Surrogate-model predictions

We ran ML-r²SCAN+rVV10 on tetragonal NbP(101) on body-centered tetragonal In(101) and found that its work of separation is 2 J/m².
When the Ni(111)–rhenium diboride-type ReB$_{2}$(10−10) interface is calculated with ML-r²SCAN+rVV10 (remark: this method has passed no lab check, and failed one on pairs that react), the work of separation is 4.8 J/m².
We ran ML-r²SCAN+rVV10 on C15 MgCu$_{2}$(100) on tetragonal Hf$_{3}$Ge(100) and found that its work of separation is 3 J/m².
When B2 PrMg(110) on tetragonal Nb$_{4}$O$_{5}$(100) is calculated with ML-r²SCAN+rVV10, the work of separation is 2.8 J/m².
We ran ML-r²SCAN+rVV10 on Fd-3m LaPt2(110) on P63/mmc Os(0001) and found that its work of separation is 3.8 J/m².
When Pm-3m VIr3(111) on Fd-3m Si(100) is calculated with ML-r²SCAN+rVV10 (remark: this method failed a lab check: work of separation), the work of separation is 3.6 J/m².
When MAX-phase Ti$_{2}$GaN(0001) on orthorhombic CaTi$_{2}$O$_{4}$(010) is calculated with ML-r²SCAN+rVV10, the work of separation is 4.1 J/m².
We ran ML-r²SCAN+rVV10 on tetragonal Hf$_{3}$Si$_{2}$(110) on rhombohedral AgScO$_{2}$(0001) (remark: this method failed a lab check: work of separation) and found that its work of separation is 3.5 J/m².
We ran ML-r²SCAN+rVV10 on hexagonal TaB$_{2}$(10-11) on fcc Pt(100) and found that its work of separation is 4.7 J/m².
When R-3m LiCoO2 (0001) grown on C2/c BiO2 (001) is calculated with ML-r²SCAN+rVV10, the work of separation is 1.8 J/m².
We ran ML-r²SCAN+rVV10 on hexagonal NiSb(10-10) on monoclinic HfZrO$_{4}$(10-2) [ferroelectric hafnia (210)] (remark: this method failed a lab check: work of separation) and found that its work of separation is 0.6 J/m².
We ran ML-r²SCAN+rVV10 on cubic SrMg(110) on hexagonal NbB$_{2}$(10-11) and found that its work of separation is 2 J/m².
When cubic SrTl(110) on L12 NbIr$_{3}$(110) is calculated with ML-r²SCAN+rVV10, the work of separation is 3.4 J/m².
We ran ML-r²SCAN+rVV10 on the Ca(111)–B-terminated aluminium diboride-type AlB$_{2}$(0001) interface (remark: this method has passed no lab check, and failed one on pairs that react) and found that its work of separation is 3.1 J/m².
We ran ML-r²SCAN+rVV10 on Ba(110) on Ti-ended Ti2AlC(0001) (211 MAX structure) (remark: this method has passed no lab check, and failed one on pairs that react) and found that its work of separation is 1.8 J/m².
When pyrite-type PtAs$_{2}$(100) on hexagonal YCuO$_{2}$(11-22) is calculated with ML-r²SCAN+rVV10, the work of separation is 1.2 J/m².
We ran ML-r²SCAN+rVV10 on the Sr(001)–anti-CdI2-type Nb$_{2}$C(01−11) interface (remark: this method has passed no lab check, and failed one on pairs that react) and found that its work of separation is 1.6 J/m².
When orthorhombic Ni$_{2}$Ge(100) on orthorhombic V$_{6}$Si$_{5}$(010) is calculated with ML-r²SCAN+rVV10, the work of separation is 3.8 J/m².
When monoclinic Pd$_{7}$Se$_{2}$(001) on orthorhombic InVO$_{4}$(011) is calculated with ML-r²SCAN+rVV10 (remark: this method failed a lab check: work of separation), the work of separation is 1.1 J/m².
When C40 TaGe$_{2}$(0001) on rhombohedral KSmS$_{2}$(0001) is calculated with ML-r²SCAN+rVV10 (remark: this method failed a lab check: work of separation), the work of separation is 0.3 J/m².
We ran ML-r²SCAN+rVV10 on cubic Rb$_{2}$PbCl$_{6}$(110) on orthorhombic ScAlO$_{3}$(100) and found that its work of separation is 0.4 J/m².
When half-Heusler ZrCoBi(100) on loellingite FeAs$_{2}$(101) is calculated with ML-r²SCAN+rVV10, the work of separation is 2.8 J/m².
We ran ML-r²SCAN+rVV10 on I4/mcm Nb5Ge3(101) on Fm-3m Ag(111) and found that its work of separation is 2.4 J/m².
When Fm-3m Cu(111) on Cmcm TiSi2(021) is calculated with ML-r²SCAN+rVV10, the work of separation is 2.9 J/m².
When Fd-3m NdPt2(110) on Pnma GdAlO3(100) is calculated with ML-r²SCAN+rVV10 (remark: this method failed a lab check: work of separation), the work of separation is 2 J/m².
When monoclinic HfTe$_{3}$(001) on δ-NbN(100) is calculated with ML-r²SCAN+rVV10, the work of separation is 1.1 J/m².
When hexagonal Sm(0001) on cubic HfW$_{2}$(111) is calculated with ML-r²SCAN+rVV10, the work of separation is 3.8 J/m².
When tetragonal Sn(100) on monoclinic Pt$_{3}$Si(11-1) is calculated with ML-r²SCAN+rVV10, the work of separation is 2.4 J/m².
We ran ML-r²SCAN+rVV10 on I41md NbP(101) on R-3m CuInO2(11-20) (remark: this method failed a lab check: work of separation) and found that its work of separation is 2.1 J/m².
We ran ML-r²SCAN+rVV10 on hexagonal Ti$_{2}$GaC(0001) on rhombohedral Bi$_{2}$Se$_{3}$(0001) (remark: this method failed a lab check: work of separation) and found that its work of separation is 3.1 J/m².
When orthorhombic SrRuO$_{3}$(010) on cubic AlP(111)B is calculated with ML-r²SCAN+rVV10 (remark: this method failed a lab check: work of separation), the work of separation is 1.4 J/m².
We ran ML-r²SCAN+rVV10 on Fd-3m PrPt2(111) on Fd-3m YRh2(111) and found that its work of separation is 4.2 J/m².